According to ML-r²SCAN, the (001) facet of CoZr2Sb3 (space group P-4m2) has a work function of 4.7 eV. According to ML-r²SCAN, the (001) facet of magnesium silver antimonide (space group P4/nmm) has a work function of 3.9 eV. At the ML-r²SCAN level, the (101) facet of Cd2AgTlO4 (space group P4/mmm) shows a work function of 5.1 eV. At the ML-r²SCAN level, the (0001) facet of ZnIrRuV (space group P63/mmc) shows a work function of 4.7 eV. At the ML-r²SCAN level, the (112) surface of Cr2SeSi2 (space group Immm) shows a work function of 4.5 eV. At the ML-r²SCAN level, the (10-10) facet of Pt4Nb3 (space group P63/m) shows a work function of 4.5 eV. According to ML-r²SCAN, the (10-10) surface of Na3Y2Pb3 (space group P63/mcm) has a work function of 3.0 eV. According to ML-r2SCAN+rVV10, the (120) facet of ReMoZr2N4 (space group Pmn21) has a work function of 3.6 eV. At the ML-r²SCAN level, the (011) facet of GaFe2Sc2 (space group Immm) shows a work function of 3.5 eV. According to ML-r²SCAN, the (101) facet of CuTa2Si (space group P42/nbc) has a work function of 4.4 eV. At the ML-r²SCAN level, the (001) facet of GaPd6Li2 (space group P42/mnm) shows a work function of 4.3 eV. At the ML-r²SCAN level, the (101) surface of Sr8Al8FeSi34GePd6 (space group P4/mmm) shows a work function of 4.0 eV. According to ML-r²SCAN, the (001) facet of SnAlSm (space group Pnma) has a work function of 3.8 eV. According to ML-r²SCAN, the (11-20) surface of Sc3Ti3AsO2 (space group P-3m1) has a work function of 3.3 eV. At the ML-r²SCAN level, the (01-11) surface of BiTi2Tc3 (space group P-3m1) shows a work function of 3.9 eV. According to ML-r²SCAN, the (31-2) surface of SrCa2Ni3Ir3 (space group C2/m) has a work function of 3.4 eV.